Output of a DFT surrogate for possibly hypothetical materials (not first-principles results):

ML-DFT-r2SCAN run on LaRhTeS₆ (P3̄1c) finished: electron band mass = 1.37 m_0